A machine-learned model estimated all of the following values to approximate the stated functional; they are not calculations or measurements. Some random noise has been added.

The table lists the surrogate r2SCAN work of separation (relaxed, with the impurity staying on whichever surface gives the lower energy) for the interface between Bi(0001) and Ti-ended Ti2AlN(0001) (211 MAX structure) containing H at 4.1 atoms per nm² (remark: not checked against measurements) as 1.4 J/m2.
With surrogate HSE06, the binding energy of the added interstitial for Ge (Fd-3m) containing a single Cu interstitial attached to a dopant-vacancy complex of composition Ga2V (remark: all defects neutral) is 3.1 eV.
For the complex formed when interstitial Mn joins a dopant-vacancy complex of composition Zn3V in Ge, surrogate HSE06 gives the incremental binding energy (separate cluster and interstitial minus the combined complex, all neutral) as 2.14 eV.
For reference, the surrogate HSE06 defect-defect binding energy for the Sr_Ga substitutional defect as a nearest neighbour of Co at an interstitial site in In0.5Ga0.5As, with In and Ga in alternate (001) planes (the real alloy is mostly random) (remark: all defects neutral) is 1.1 eV.
The predicted relaxed separation work (lower of the values for leaving the impurity on the film or on the substrate) for the Zn(0001)/V-ended A15-type V3Si(111) junction incorporating Ti at a coverage of 1/3 ML (remark: this method has passed no lab check, and failed one on pairs that react), using surrogate r2SCAN+rVV10, is 3.2 J/m2.
We consider an interface holding O at 0.67 monolayer coverage between W(110) and N-ended TaN(10-12) (tungsten carbide structure) (remark: this method has passed no lab check, and failed one on pairs that react), for which the surrogate r2SCAN+rVV10 impurity-modified work of separation is 1.47 J/m².
What does surrogate HSE06 give for the interstitial trapping energy of the Ni_i defect added to a vacancy decorated with four Al on adjacent substitutional sites in germanium (remark: all defects neutral)? 1.8 eV.
